Machine-learning estimates, not calculations

crystal	functional	remark	work of separation W_sep [J m⁻²]
Pa-3 CoS2 (100) on top of Im-3m V (100)	estimated r2SCAN+rVV10	-	4.59
P6_3/mmc Tm (10-10) on top of P2_12_12_1 BaSiO3 (001)	estimated r2SCAN+rVV10	this method failed a lab check: work of separation	1.4